Estimates for ideal, clean interfaces

tetragonal MnPd (110) on top of cubic AlAs (110) by estimated r²SCAN+rVV10 (remark: this method failed a lab check: work of separation) → work of interfacial separation 1.92 J m-2
Mg (0001) on OsO2 (110) (rutile structure) by estimated r²SCAN+rVV10 (remark: this method has passed no lab check, and failed one on pairs that react) → work of separation (WoS) 2.77 J m-2
P21/c SrBiO3(10-1) on F-43m AlSb(110) by estimated r²SCAN+rVV10 → work of interfacial separation 2.32 J m-2
Fm-3m PbS(110) on P4mm PbTiO3(100) by estimated r²SCAN+rVV10 → work of interfacial separation 0.75 J m-2
Fm-3m Cu(110) on Fm-3m Cs2ZrCl6(100) by estimated r²SCAN+rVV10 (remark: this method failed a lab check: work of separation) → work of interfacial separation 0.27 J m-2
P4/nmm AcOBr(001) on P3121 BeF2(10-11) by estimated r²SCAN+rVV10 → work of interfacial separation 0.68 J m-2
rhombohedral YOF (0001) on top of tetragonal Ca4As2O (001) by estimated r²SCAN+rVV10 → work of interfacial separation 0.47 J m-2
tetragonal Co2B (110) on top of t-ZrO2 (100) by estimated r²SCAN+rVV10 (remark: this method failed a lab check: work of separation) → work of interfacial separation 2.21 J m-2
scheelite-type CaWO4 (001) on top of columbite-type CaNb2O6 (010) by estimated r²SCAN+rVV10 → work of interfacial separation 1.67 J m-2
tetragonal NbAs (001) on top of B2 YbIn (111) by estimated r²SCAN+rVV10 → work of interfacial separation 2.82 J m-2
Re (0001) on O-terminated PtCoO2 (0001) (delafossite structure) by estimated r²SCAN+rVV10 (remark: this method has passed no lab check, and failed one on pairs that react) → work of separation (WoS) 3.8 J m-2
Li (110) on W2B (101) (CuAl2 structure) by estimated r²SCAN+rVV10 (remark: this method has passed no lab check, and failed one on pairs that react) → work of separation (WoS) 2.6 J m-2
Pmmn TaNi3(010) on Fm-3m Ir(110) by estimated r²SCAN+rVV10 → work of interfacial separation 5.49 J m-2
C49 HfGe2 (010) on top of hexagonal Ru (10-11) by estimated r²SCAN+rVV10 → work of interfacial separation 4.53 J m-2
Al (111) on PdSi (011) (MnP structure) by estimated r²SCAN+rVV10 (remark: this method has passed no lab check, and failed one on pairs that react) → work of separation (WoS) 2.12 J m-2
Pnma YAlO3(001) on R-3c NdAlO3(11-20) by estimated r²SCAN+rVV10 → work of interfacial separation 3.41 J m-2